formula & method & remark & n-SBH [eV] \\
\hline
P213 PtAl(100) on Pnma BiF3(010) & ML-r2SCAN+rVV10 with HSE06 band edges & this method failed a lab check & 1.30 \\
fcc Au(110)/rhombohedral SrZrN2(10-14) stack & ML-r2SCAN+rVV10 with HSE06 band edges & this method failed a lab check & 0.20 \\
ε-Cu15Si4(110)/hexagonal AcBr3(10-10) stack & ML-r2SCAN+rVV10 with HSE06 band edges & this method failed a lab check & 1.55 \\
orthorhombic Cu2SnTe3(010)/cubic PbTe(110) stack & ML-r2SCAN+rVV10 with HSE06 band edges & this method failed a lab check & -0.07 \\
tetragonal TiAl(101)/monoclinic YNbO4(010) stack, coincidence cell 2 & ML-r2SCAN+rVV10 with HSE06 band edges & this method failed a lab check & 0.65 \\
cubic YH2(111)/orthorhombic PbBi2S4(100) stack & ML-r2SCAN+rVV10 with HSE06 band edges & this method failed a lab check & -0.39 \\
P42/mnm CoGa3(100) on P-4m2 AlInAs2(100) [zincblende (110)] & ML-r2SCAN+rVV10 with HSE06 band edges & this method failed a lab check & 0.67 \\
AlB2-type YSi2(10-11)/orthorhombic Ba2ZnSb2(010) stack & ML-r2SCAN+rVV10 with HSE06 band edges & this method failed a lab check & 0.35 \\
trigonal HfTe2(0001)/cubic GaN(110) stack & ML-r2SCAN+rVV10 with HSE06 band edges & this method failed a lab check & 1.52 \\
Cmcm SrSn(010) on Pnma SrCaSi(100) & ML-r2SCAN+rVV10 with HSE06 band edges & this method failed a lab check & 0.22 \\
hexagonal Ti5Si3(0001)/monoclinic Y2Si2O7(010) stack & ML-r2SCAN+rVV10 with HSE06 band edges & this method failed a lab check & 1.72 \\
fcc Cu(111)/rhombohedral NiTiO3(0001) stack & ML-r2SCAN+rVV10 with HSE06 band edges & this method failed a lab check & 1.61 \\
Fm-3m Rh(110) on Ia-3 Y2O3(110) & ML-r2SCAN+rVV10 with HSE06 band edges & this method failed a lab check & 2.21 \\
TaN(10-10) [P-6m2]/monoclinic Lu2SiO5(11-1) stack & ML-r2SCAN+rVV10 with HSE06 band edges & this method failed a lab check & 3.22 \\
Im-3m W(100) on Pm-3m SrTiO3(110), fit 3 & ML-r2SCAN+rVV10 with HSE06 band edges & this method failed a lab check & 0.17 \\
Fm-3m Al(100) on I-42d AgAlSe2(101) & ML-r2SCAN+rVV10 with HSE06 band edges & this method failed a lab check & 0.76 \\
tetragonal Nb3B2(110)/orthorhombic PbBr2(100) stack & ML-r2SCAN+rVV10 with HSE06 band edges & this method failed a lab check & 1.17 \\
L12 NbRh3(100)/half-Heusler TaRuSb(110) stack, coincidence cell 2 & ML-r2SCAN+rVV10 with HSE06 band edges & this method failed a lab check & 0.65 \\
orthorhombic TiSi(210)/trigonal Pr2O2S(01-11) stack & ML-r2SCAN+rVV10 with HSE06 band edges & this method failed a lab check; 4f levels left out & 1.15 \\
β-W(110)/rock-salt LiF(100) stack & ML-r2SCAN+rVV10 with HSE06 band edges & this method failed a lab check & 4.82 \\
cubic RuAl(111)/α-ThSiO4(110) stack & ML-r2SCAN+rVV10 with HSE06 band edges & this method failed a lab check & 2.50 \\
MAX-phase Ti2GaN(0001)/monoclinic AlNbO4(001) stack & ML-r2SCAN+rVV10 with HSE06 band edges & this method failed a lab check & 0.49 \\
delafossite PtCoO2(01-12)/tetragonal AgTcO4(001) stack & ML-r2SCAN+rVV10 with HSE06 band edges & this method failed a lab check & 0.37 \\
bcc W(110)/tetragonal NdOBr(001) stack & ML-r2SCAN+rVV10 with HSE06 band edges & this method failed a lab check; 4f levels left out & 1.68 \\